Provenance: each value below was estimated by a machine-learned model emulating the named method, and none was calculated or measured. Some random noise has been added.

Q: What is the ML-predicted HSE06 neutral-interstitial binding energy for an extra Fe atom between lattice sites held at a cluster of four Al substituted next to a vacancy in Si? A: 2.48 eV.
[ML-predicted HSE06] The interstitial binding energy (relative to the existing neutral cluster and a distant neutral interstitial, positive if bound) for Fe at an interstitial site bound to a vacant site bordered by three Al in substitutional positions in silicon is 2.5 eV.
The pairing energy (isolated neutral defects minus neutral pair, positive if bound) for the nearest-neighbour pair of a single Ni atom replacing Si and a single vanadium interstitial in SiGe, according to ML-predicted HSE06, is about 2.11 eV.
We consider a single W interstitial bound to a single As3V defect in Si (Fd-3m), for which the ML-predicted HSE06 interstitial binding energy (relative to the existing neutral cluster and a distant neutral interstitial, positive if bound) is about 1.8 eV.
ML-predicted HSE06 | the 1NN complex of Al occupying one Ge site with a single Se atom replacing Ge in SiGe (F-43m) (remark: all defects neutral) | pair binding energy | 1.4 eV
For a system consisting of silicon containing a substitutional Bi atom and interstitial Mn as nearest neighbours (remark: all defects neutral), the ML-predicted HSE06 binding energy is 0.0 eV.
For Zr occupying one Si site and an extra Nb atom between lattice sites side by side in Si (Fd-3m), we find the ML-predicted HSE06 binding energy (separated minus paired, all defects neutral) to be about 1.19 eV.
The neutral complex binding energy that ML-predicted HSE06 assigns to one C atom in place of a host Ge atom and a single Al interstitial in adjacent positions in the Ge lattice is 1.6 eV.
The ML-predicted HSE06 neutral binding energy (referenced to the two isolated neutral defects, positive if pairing is favoured) for Si (Fd-3m) with one Ba atom in place of a host Si atom sitting right next to In occupying one Si site is 1.3 eV.
For Sn occupying one Si site and an extra Ta atom between lattice sites in adjacent positions in the SiGe, ordered as zinc blende (the real alloy is random) lattice, the ML-predicted HSE06 pairing energy (isolated neutral defects minus neutral pair, positive if bound) is 0.4 eV.
Within ML-predicted HSE06, the stepwise interstitial binding energy for the B_i defect trapped by the SiV cluster in germanium (remark: all defects neutral) comes to 6.1 eV.
Based on ML-predicted HSE06, the binding energy (neutral pair relative to its separate neutral parts, positive if bound) for Br at a site normally held by Ge in the first coordination shell of Mg occupying one Ge site in germanium is estimated at 2.47 eV.
